hexagonal MoC(11-20)/cubic TiC(100) interface by ML-r2SCAN+rVV10 (remark: this method failed a lab check) -> interfacial work of separation 3.73 J/m²